Learned estimates of DFT results for materials that may not exist (not simulated directly):

compound; symmetry; case; functional; remark; result
SiTaOxNy glass (Si:Ta = 81:19, O:N = 60:40); -; -; an ML model of a learned potential; -; ρ 3.78 g/cm³
Fm-3m Cu(111) on Immm Na2PtO2(011); -; -; ML-r2SCAN+rVV10; this method failed a lab check; work of separation W_sep 0.71 J m-2
Ta (110) bonded to ZnO (10−10); -; -; ML-r2SCAN+rVV10; this method failed a lab check; work of separation W_sep 2.77 J m-2
TlRh3O6; P-1; -; ML-r²SCAN; -; formation energy -0.87 eV atom⁻¹
BaZnCoF6; P-31c; -; ML-r2SCAN+U; without LO-TO splitting; top zone-centre optical mode 459 cm⁻¹
Zr3Ga2N; C2/c; -; ML-r²SCAN; -; bulk modulus K 138 GPa
Sc3Bi on an a-Al2O3 substrate, interfacial oxygen 2 nm⁻²; -; -; ML-r²SCAN; a learned potential made the glass; work of separation W_sep without relaxation 3.06 J m-2
Si0.03125Ge0.96875/In0.5Al0.5As0.375P0.625 on In0.25Ga0.75As(001); -; -; ML-HSE06+SOC; this method failed a lab check; CBM of In0.5Al0.5As0.375P0.625 relative to Si0.03125Ge0.96875 0.39 eV
β-Al2O3/β-Ga1.75In0.25O3 heterostructure, (−201) orientation, at the in-plane lattice constant of β-AlIn0.25Ga0.75O3; -; -; an ML model of a dielectric-dependent hybrid+SOC; this method failed a lab check; VBM of β-Al2O3 relative to β-In0.25Ga1.75O3 -0.58 eV
ordered CdSe0.5S0.5; P3m1; -; ML-r2SCAN+rVV10; -; isotope-pure κ_ph at T = 300 K, averaged over directions (BTE, r2SCAN) 6.9 W/(m K)
β-Ga1.75In0.25O3/β-AlGa0.5In0.5O3 heterostructure, (001) orientation, at the in-plane lattice constant of β-AlIn0.5Ga0.5O3; -; -; an ML model of a dielectric-dependent hybrid+SOC; this method failed a lab check; VBM of β-In0.25Ga1.75O3 relative to β-AlIn0.5Ga0.5O3 0.04 eV
LaMgAu2Hf2; P-3m1; -; ML-r²SCAN; -; shear modulus G 36.3 GPa
Y6IrO12; R-3; (11-20) surface; ML-r²SCAN; -; γ_surf 1.31 J m-2
Cu3Au (111) bonded to CaF2 (111); -; -; ML-r2SCAN+rVV10 with HSE06 band edges; -; n-SBH 4.10 eV
Ir (001) bonded to Zr-terminated ZrB2 (0001); -; -; ML-r2SCAN+rVV10; this method failed a lab check; work of separation W_sep 6.38 J m-2
La2PdSe3; Pnma; temperature: 300; ML-r2SCAN+rVV10; -; isotope-pure κ_ph at T = 300 K, averaged over directions (BTE, r2SCAN) 0.90 W/(m K)